# Estimates from a network trained on simulations (not calculations)

ML-r2SCAN gives Ca6InP6RuAu4 (P1, no. 1) a compression modulus of 70 GPa.

ML-r²SCAN+rVV10 predicts that amorphous W0.62Hf0.38O1.283N0.891 (remark: a learned potential made the glass) has a formation energy relative to the pure elements of -2.00 eV per atom.

ML-r2SCAN predicts that Zn8FeCu8Sn8Ru7 (Pmmm) has an estimated band gap of 0.00 eV.

ML-HSE06 predicts that amorphous Si21As19S60 (at.%) (remark: a learned potential made the glass) has an estimated electronic band gap ignoring tail states of 3.20 eV.

ML-r2SCAN predicts that the holmium copper germanide HoCu2Ge2 (I4/mmm, no. 139) has a shear modulus G of 61 GPa.

ML-r2SCAN gives a stack with a mixed oxide of sodium (75%) and niobium (25%) between amorphous SiO2 and amorphous HfO2 (remark: a learned potential made the glass; this method failed a lab check; the HfO2 is largely crystalline) a Vth shift of -1.374 V.

ML-r2SCAN predicts that the palladium phosphide PdP (Pbca, no. 61) has a compression modulus of 137 GPa.

ML-r2SCAN gives the manganese bismuth arsenide Mn4BiAs2 (R-3m, no. 166) an electron-phonon resistivity at 300 K of 73 micro-ohm cm.

ML-r²SCAN with HSE06 band edges gives a substitutional Ba impurity at the Cs site (Ba_Cs) in Cs-In-Ga compound Cs3In5Ga4 (I-4m2, no. 119) (remark: further charges may be stable) an ε(0/1+) − Ev of 0.47 eV.

ML-r2SCAN predicts that CrIr3Si7 (R-3c) (remark: without LO-TO splitting) has a highest optical phonon frequency at Γ of 454 1/cm.

ML-r²SCAN with hybrid band edges gives a-Dy0.7Ga0.3O1.5 on top of 4H-SiC (remark: a learned potential made the glass; this method failed a lab check; 4f levels left out) a conduction-band offset (Dy0.7Ga0.3O1.5 minus 4H-SiC) of -0.18 eV.

ML-r2SCAN gives largely disordered PtZr deposited on a-SiO2 (remark: a learned potential made the glass) a W_sep (unrelaxed) of 2.71 J m⁻².

ML-r2SCAN gives crystalline ScTa deposited on a-HfO2 (remark: a learned potential made the glass) a W_sep (unrelaxed) of 4.11 J m⁻².

ML-HSE06 with spin–orbit coupling gives an AlGaP (Al fraction 0.5625)/AlGaAs (Al fraction 0.875) heterostructure, pseudomorphic on GaAs(001) (remark: this method failed a lab check) a valence-band offset (Al0.5625Ga0.4375P minus Al0.875Ga0.125As) of -0.14 eV.

ML-r2SCAN gives the (112) surface of FeCl2 (I41/a) an IP of 5.48 eV.

ML-r²SCAN with HSE06 band edges gives ScCo on Si(111), with segregated Li (remark: this method failed a lab check) an n-type SBH of 0.24 eV.